## Zn12Li14C13 (R3), neutral V(C) center, at the C-rich extreme
ML-r²SCAN results
ΔEf: 1.18 eV